calcium bismuth copper sulfide (CaBiCuS<sub>3</sub>) (space group P2<sub>1</sub>/m) by ML-r2SCAN (remark: without LO-TO splitting) -> top optical phonon 276 cm-1
sodium metatantalate (space group Pc) by ML-r2SCAN (remark: without LO-TO splitting) -> top optical phonon 944 cm-1
calcium magnesium silicide (CaMg<sub>3</sub>Si<sub>2</sub>) (space group C2/m) by ML-r2SCAN (remark: without LO-TO splitting) -> top optical phonon 354 cm-1
YAgSe2 (space group C2/m) by ML-r2SCAN (remark: without LO-TO splitting) -> top optical phonon 204 cm-1
indium gallium niobium oxide (InGa<sub>7</sub>Nb<sub>8</sub>O<sub>32</sub>) (space group Cm) by ML-r2SCAN (remark: without LO-TO splitting) -> top optical phonon 930 cm-1
Ti4Nb3In2Sn2Rh3 (space group Cmmm) by ML-r2SCAN (remark: without LO-TO splitting) -> top optical phonon 293 cm-1
Er<sub>2</sub>B<sub>2</sub>O<sub>5</sub>Cl<sub>2</sub> (space group Pbam) by ML-r2SCAN (remark: without LO-TO splitting) -> top optical phonon 1541 cm-1
tricalcium diantimonide (space group C2/m) by ML-r2SCAN+rVV10 (remark: without LO-TO splitting) -> top optical phonon 222 cm-1